formula; symmetry; method; work function Φ [eV]
(021) orthorhombic CsV3Ni3Se8 surface; Cmmm; ML-r2SCAN; 4.41